These calculated values have been blurred a little, so none is exact.

Result for the aluminum–zinc complex (Al(Ga)–Zn(Ga)) in beta-Ga₂O₃, approximate HSE06 level, (0/+) charge transition level below the CBM: 3.8 eV.
Question: For the aluminum–nitrogen complex (Al(Ge)–N(Ge)) in diamond-cubic Ge, what is the (2-/0) charge transition level below the CBM in approximate HSE06? Answer: about 0.40 eV.
The (2-/0) charge transition level below the CBM that approximate HSE06 assigns to Be on B's site next to interstitial H in cubic BAs (F-43m) is about 0.3 eV.
When Al on Si's site next to O on C's site in 4H-SiC (P63mc) is treated with approximate HSE06, the (-/0) charge transition level below the CBM is 0.35 eV.
As for Zn on Al's site next to Zr on Al's site in wurtzite AlN (P63mc), the (0/+) charge transition level below the CBM with approximate HSE06 comes out at about 5.1 eV.
Evaluating the (0/+) charge transition level below the CBM for In on Si's site next to interstitial Co in diamond cubic Si (Fd-3m) (remark: at or just beyond a band edge in HSE06) with approximate HSE06 gives 1.19 eV.
The predicted (0/+) charge transition level below the CBM for the arsenic–iron complex (As(N)–Fe(Ga)) in hexagonal GaN, using approximate HSE06, is about 1.3 eV.
Turning to Sr on Hf's site in HfZrO4 (Pc, an ordered alloy) (remark: the host may rearrange around Sr_Hf(+2); the host may rearrange around Sr_Hf(+1)), the approximate HSE06 (+/2+) charge transition level below the CBM amounts to 4.70 eV.
In the case of the fluorine–lanthanum complex (F(O)–La(Zr)) in baddeleyite (ZrO₂), the (0/+) charge transition level below the CBM from approximate HSE06 is about 4.76 eV.
When the magnesium–yttrium complex (Mg(Ti)–Y(Ti)) in anatase TiO₂ (I4₁/amd) (remark: the host may rearrange around Mg_Ti–Y_Ti(+1); a lower state of Mg_Ti–Y_Ti(+1) may be missing; the host may rearrange around Mg_Ti–Y_Ti(0)) is treated with approximate HSE06, the (0/+) charge transition level below the CBM is about 2.39 eV.
Next is carbon-site sulfur next to silicon-site vanadium in 4H-SiC (P6₃mc), where approximate HSE06 puts the (2+/3+) charge transition level below the CBM at about 3.2 eV.
Using approximate HSE06, we find that the (-/+) charge transition level below the CBM for the vacancy–hydrogen complex (Va(Te)–Hᵢ) in zinc blende CdTe (F4̄3m) is about 0.63 eV.
The approximate HSE06 functional places the (5-/4-) charge transition level below the CBM for the carbon–vacancy complex (C(Al)–Va(Al)) in corundum (Al₂O₃) (remark: C_Al–v_Al(-4) may not be converged; C_Al–v_Al(-5) may not be converged) at 1.32 eV.
When the boron–vacancy complex (B(Ga)–Va(Ga)) in wurtzite GaN (P6₃mc) (remark: B_Ga–v_Ga can rearrange into a lower defect) is treated with approximate HSE06, the (-/0) charge transition level below the CBM is 1.51 eV.
For reference, the approximate HSE06 (0/+) charge transition level below the CBM for the nitrogen–nickel complex (N(Si)–Niᵢ) in Si-I (remark: the host may rearrange around N_Si–Ni_i(0)) is about 0.93 eV.
